formula & space group & system & functional & remark & result \\
\hline
Ba$_2$Sn$_3$O$_8$ & C2/m & potassium incorporated on the barium sublattice & ML-DD-RSH-CAM & further charges may be stable & E(0/−1) - E$_{VBM}$ 2.24 eV \\
VPt3 on c-BN(001) & - & - & ML-r²SCAN with HSE06 band edges & this method failed a lab check & electron injection barrier 3.43 eV \\
Cs$_4$LiSn$_8$TeBr$_{19}$ & P1 & - & ML-HSEsol & - & static relative permittivity 23.1 \\
Sn (100)–1L GaTe interface & - & - & ML-r²SCAN+rVV10 with HSE06 band edges & this method failed a lab check & electron injection barrier 0.64 eV \\
GeGa$_8$As$_7$ & P2/m & temperature: 300 & ML-r2SCAN & - & mean κ$_{lat}$ at room temperature with no phonon–isotope scattering (r2SCAN phonon BTE) 15.0 W m-1 K-1 \\
Pd$_3$Si$_7$ & Im$\bar{3}$m & (111) surface plane & ML-r2SCAN & - & γ$_{surf}$ 0.69 J/m² \\
AlNi3(BO3)4 & R32 & - & ML-r²SCAN+U & - & ΔE$_f$ -2.09 eV per atom \\
Bi$_3$Al$_5$O$_{12}$ & Ia$\bar{3}$d & silicon incorporated on the aluminum sublattice, at the chemical potential limit most favorable to the defect & ML-r²SCAN with HSE06 band edges & further charges may be stable & defect formation energy at mid-gap 0.99 eV \\
a-SiO$_2$/a-HfO$_2$ (oxide layer: 50% Ca + 50% Sc) & - & - & ML-r2SCAN & a learned potential made the glass; this method failed a lab check; the HfO2 is largely crystalline & ΔV$_{th}$ -0.524 V \\
Be$_4$Zn$_8$Se$_9$S$_3$ & P$\bar{1}$ & sulfur hopping between interstitial positions, path: the easiest & ML-r²SCAN on a learned potential's paths & - & migration barrier 0.52 eV \\
Co(C) alloy at 900 K & - & - & ML-r2SCAN & - & GB segregation free energy -0.64 eV \\
ZrAs$_8$O$_{18}$ & C2/c & fluorine incorporated on the oxygen sublattice & ML-r²SCAN with HSE06 band edges & further charges may be stable & E(+1/0) - E$_{VBM}$ 2.88 eV \\